Estimates, from a fitted model

# ML-estimated average atomic volume [Å³/atom]; ML-estimated hardness H [GPa]; ML-estimated polycrystalline bulk modulus [GPa]
Cs9Na3In3As7 | 36 1.58 18.4
Nb4Ca3O12 | 12.6 7.5 141
YKW2O7.95S0.05 | 13.2 4.31 106
Pd0.22Co0.78Sb3 | 23 5.5 96
NiYbH3SO7 | 10.1 5.0 69
PtCI7N4F5 | 25 1.30 12.4
Y2SeO2 | 17.1 6.0 114
KAlZnP2O8 | 14.0 5.3 42.4
Mn2N2O7Cl2 | 14.8 1.21 23.1
CaH4N2C6OF2 | 10.8 2.27 24.3
RhKS2 | 20 3.18 72
BeSr2Si2O7 | 12.8 7.5 115
H5GaTlS5I6O | 27 1.01 11.3
CS4Cl2 | 24 0.82 9.6
Pr2Si5.12Al0.5O0.88N3.5 | 15.5 10.8 114
Al2Cd3Ge3O12 | 10.9 10.9 162
orthorhombic La2B2GeO8 (#60) | 11.9 9.1 141
triclinic KHSeO4 (#1) | 14.9 1.16 21.5
AlCs2KF6 | 18.0 1.86 35.0
trigonal BaMnSi2Na2O8 (#147) | 12.9 5.3 77
tetragonal PtNd2SrO5 (#117) | 14.4 6.9 144
C8H2Cl4K2O6Pb | 16.2 1.65 17.1
VGeTe3 | 27 2.01 36.5
NdH7PbS2NO8 (P21/c) | 10.9 1.55 39.6
ZnBaSeF | 22 2.43 52
Mo6Fe2Er3Se16 | 21 3.79 68
Br9Li3Y2 | 28 0.78 18.0
Li2AgSi3IO3 | 17.1 4.53 42.3
monoclinic AuBr8C16H8S4Se8 (#15) | 18.8 1.43 11.4
Mo2N2ClO2 (P21/c) | 16.1 4.23 35.7
N3O8 | 12.1 1.22 13.5
ZrMnH4SeCo | 10.9 3.69 77